# A fitted model's guesses for real and hypothetical materials

When the junction between Ba₀.₅Pb₀.₅Zr₀.₅Ti₀.₅O₃ and Pb₀.₅Ba₀.₅HfO₃ on a (001) NdScO₃ substrate is calculated with an ML model of a dielectric-dependent hybrid + spin-orbit coupling (remark: this method failed a lab check), the hole barrier from the first layer into the second is 0.09 eV.
We ran an ML model of a dielectric-dependent hybrid + spin-orbit coupling on the junction between BaGeO₃ and BaTiO₃ on a (001) NdGaO₃ substrate (remark: this method failed a lab check) and found that its hole barrier from the first layer into the second is -0.16 eV.
When the junction between SrTi₀.₇₅Sn₀.₂₅O₃ and Bi₀.₅La₀.₅ScO₃ on a (001) Ca₀.₅Pb₀.₅SnO₃ substrate is calculated with an ML model of a dielectric-dependent hybrid + spin-orbit coupling (remark: this method failed a lab check), the hole barrier from the first layer into the second is -0.75 eV.
When KTaO3/Ba0.5Pb0.5Sn0.25Ti0.75O3 on Sr0.5Pb0.5HfO3(001) is calculated with an ML model of a dielectric-dependent hybrid + spin-orbit coupling (remark: this method failed a lab check), the hole barrier from the first layer into the second is -0.36 eV.